* La<sub>2</sub>MgIn (space group Cmcm): ML-DFT (r2SCAN) resistivity times mean free path along best axis 24.8 ×10⁻¹⁶ Ω m²